Calculated results with some random noise added

silicon, Ge–vacancy pair moving on the Si sublattice, q=0; approximate DFT-r2SCAN; migration barrier for 3D diffusion: 0.27 eV
monoclinic gallium(III) oxide, N–Ga complex (N_O–Gaᵢ); approximate DFT-HSE06; complex binding energy for neutral pair from neutral constituents (positive means attraction): 2.23 eV
zinc telluride, interstitial K diffusion, q=+1; approximate DFT-r2SCAN (remark: The lowest form's or the saddle's largest moves, in the smaller cell and then in HSE06, add up to over 0.8 Å, so HSE06's value is less sure); migration barrier for 3D diffusion: 1.23 eV
monoclinic HZO [Pc, no. 7], N–Sc complex (N_O–Sc_Hf), an ordered alloy; approximate DFT-HSE06; complex binding energy for N_O (q = +4) + Sc_Hf (q = -1) -> (N_O–Sc_Hf) (q = +3) (positive means attraction): 1.45 eV
α-Al2O3 [R-3c], Cl on O's site next to a vacancy of O; approximate DFT-HSE06 (remark: the host may rearrange around Cl_O–v_O(-1); the host may rearrange around Cl_O–v_O(-2); a lower state of Cl_O–v_O(-2) may be missing); (-1/-2) level's depth below the conduction band minimum: 0.24 eV
2H-tungsten disulfide, Cl–H complex (Cl_S–Hᵢ); approximate DFT-HSE06; complex binding energy for neutral pair from neutral constituents (positive means attraction): 0.73 eV
tetragonal zirconium silicate [I4₁/amd, no. 141], interstitial P diffusion, zircon-type, q=-1; approximate DFT-HSE06; energy barrier for migration along [0 0 1]: 1.45 eV
orthorhombic hafnia [Pca2₁, no. 29], C–C complex (C_O–C_O); approximate DFT-HSE06 (remark: a level of C_O–C_O may be missing); (0/-1) level relative to the valence band maximum: 4.33 eV
monoclinic IGZO [P2/m, no. 10], Al–N complex (Al_Zn–N_O), an ordered alloy; approximate DFT-HSE06; complex binding energy for Al_Zn (q = +1) + N_O (q = 0) -> (Al_Zn–N_O) (q = +1) (positive means attraction): 0.15 eV
gallium phosphide, Si–Zn complex (Si_Ga–Zn_Ga); approximate DFT-HSE06; complex binding energy for neutral pair from neutral constituents (positive means attraction): 2.28 eV
α-quartz silica, C–N complex (C_Si–N_O); approximate DFT-HSE06 (remark: the host may rearrange around C_Si–N_O(+1)); complex binding energy for C_Si (q = 0) + N_O (q = +1) -> (C_Si–N_O) (q = +1) (positive means attraction): 1.32 eV
BN [F-43m], C on N's site next to a vacancy of B; approximate DFT-HSE06 (remark: C_N–v_B can rearrange into a lower defect); complex binding energy for neutral pair from neutral constituents (positive means attraction): 2.6 eV